Values estimated by a neural network for possibly hypothetical materials.

ML-r2SCAN shifted to the HSE06 gap predicts that ordered Sr<sub>0.6</sub>Ca<sub>0.4</sub>AgSF (C2/m) has a direct absorption onset at α = 1 μm⁻¹ of 2.31 eV. ML-DFT (r2SCAN) predicts that CuPtSb (P-62m) has a ρ of 12.2 g/cm³. ML-DFT (r2SCAN) gives SrPd<sub>2</sub>Au<sub>10</sub> (Fmmm) an interband part of Im ε(ω) at a photon energy of 1 eV of 31.3. ML-DFT (r2SCAN) gives Ca2Ga3Sn (Cm) a minimum plasma frequency of 3.23 eV. ML-r2SCAN+rVV10 shifted to the HSE06 gap predicts that Cs<sub>2</sub>KInI<sub>4</sub> (P2/m) has an α at 589 nm (direct transitions only) of 0.0 per μm. ML-DFT (r2SCAN) predicts that MnAl2Ir10Pt4 (P-62m) has a L* (CIELAB colour) of 85.4. ML-DFT (r2SCAN) predicts that Bi<sub>5</sub>NiMg<sub>4</sub> (P4/mmm) has an interband part of Im ε(ω) at a photon energy of 3 eV of 12.7. ML-vdW-DF-cx predicts that Bi<sub>26</sub>ThTe<sub>11</sub>O<sub>8</sub>S<sub>3</sub> (R3) has a N(E<sub>F</sub>) of 0.190 per eV per atom. ML-DFT (r2SCAN) gives Sc2Te2Ga (Cmmm) an average imaginary part of the interband relative permittivity (800–2500 nm) of 11.1. ML-DFT (r2SCAN) predicts that Pt<sub>5</sub>Zn<sub>2</sub>In (Cmmm) has an interband part of Im ε(ω) at a photon energy of 3 eV of 12.2. ML-DFT (r2SCAN) predicts that LaY<sub>2</sub>Mg<sub>3</sub>W<sub>2</sub>Pd (Amm2) has a localized surface plasmon resonance quality factor −ε<sub>1</sub>/ε<sub>2</sub> at 633 nm of 0.23. ML-r2SCAN+rVV10 predicts that a Fd-3m Mg<sub>2</sub>GeO<sub>4</sub>(110)/I-42d CuInSe<sub>2</sub>(110) stack has an interface dipole of 0.03 eV. ML-r2SCAN+rVV10 shifted to the HSE06 gap gives F<sub>11</sub>H<sub>11</sub>MgN<sub>3</sub>O<sub>8</sub> (P-1) a direct absorption onset at α = 10 μm⁻¹ of 4.69 eV. ML-DFT (r2SCAN) gives Ca<sub>4</sub>Ga<sub>5</sub>As (Amm2) a bulk modulus divided by modulus of rigidity of 1.50. ML-r2SCAN+rVV10 and PBEsol+U gives Ag<sub>2</sub>GaBSe<sub>4</sub> (I-4) a birefringence Δn of 0.073. ML-r2SCAN+U shifted to the HSE06 gap gives Ni4TiSiO8 (F-43m) an Abbe no. of 32.4.